Estimated by a model fitted to DFT

ML-estimated r2SCAN+rVV10 predicts that P6/mmm BaAg<sub>5</sub>(11-21)/C2/m niobium diantimonide (20-1) has a work per unit area to separate the interface into two free surfaces of 1.54 J/m^2.
ML-estimated r2SCAN+rVV10 gives Cmcm zirconium disilicide (021)/P6/mmm NbAu<sub>2</sub>(11-20) a work per unit area to separate the interface into two free surfaces of 3.23 J/m^2.
ML-estimated r2SCAN+rVV10 gives Fm-3m hafnium carbide (100)/P-42<sub>1</sub>m barium triselenide (001) (remark: this method failed a lab check: work of separation) a work per unit area to separate the interface into two free surfaces of 1.04 J/m^2.
ML-estimated r2SCAN+rVV10 gives Pm-3m YbHg(111)/P-3m1 hafnium ditelluride (0001) a work per unit area to separate the interface into two free surfaces of 1.16 J/m^2.
ML-estimated r2SCAN+rVV10 gives Pm-3m PrCd(110)/Fm-3m potassium selenide (110) (remark: this method failed a lab check: work of separation) a work per unit area to separate the interface into two free surfaces of 0.79 J/m^2.
ML-estimated r2SCAN+rVV10 gives P63/mmc Zr2InN(0001) on I4/mmm MoSi2(001) a work per unit area to separate the interface into two free surfaces of 4.4 J/m^2.
ML-estimated r2SCAN+rVV10 gives P63/mcm Zr5Si3(10-10) on I4/mcm Cr5B3(001) a work per unit area to separate the interface into two free surfaces of 5 J/m^2.
ML-estimated r2SCAN+rVV10 gives Fd-3m germanium(100)/P2<sub>1</sub>/c neodymium disulfide (100) a work per unit area to separate the interface into two free surfaces of 1.08 J/m^2.
ML-estimated r2SCAN+rVV10 gives Fd-3m HfMo<sub>2</sub>(111)/Fm-3m lithium oxide (111) (remark: this method failed a lab check: work of separation) a work per unit area to separate the interface into two free surfaces of 1.63 J/m^2.
ML-estimated r2SCAN+rVV10 gives Fm-3m diiridium phosphide (100)/P6<sub>3</sub>/mcm Zr<sub>5</sub>Si<sub>3</sub>(10-10) a work per unit area to separate the interface into two free surfaces of 6.01 J/m^2.
ML-estimated r2SCAN+rVV10 gives Fm-3m Ag(100) on Fm-3m ThP(100) a work per unit area to separate the interface into two free surfaces of 1.67 J/m^2.
ML-estimated r2SCAN+rVV10 predicts that P4/mmm FePd(001) on I-4 Ni3P(110) has a work per unit area to separate the interface into two free surfaces of 3.84 J/m^2.
ML-estimated r2SCAN+rVV10 predicts that Fm-3m rhodium(111)/R-3m AgScO<sub>2</sub>(01-12) (remark: this method failed a lab check: work of separation) has a work per unit area to separate the interface into two free surfaces of 1.63 J/m^2.
ML-estimated r2SCAN+rVV10 predicts that R-3 magnesium titanate (01-12)/Fm-3m zirconia(110) has a work per unit area to separate the interface into two free surfaces of 2.09 J/m^2.
ML-estimated r2SCAN+rVV10 gives Pm-3m TmMg(100)/Im-3m tantalum(110) a work per unit area to separate the interface into two free surfaces of 3.03 J/m^2.
ML-estimated r2SCAN+rVV10 gives Cmcm LaRh(010)/P2<sub>1</sub>3 rhodium silicide (110) a work per unit area to separate the interface into two free surfaces of 2.49 J/m^2.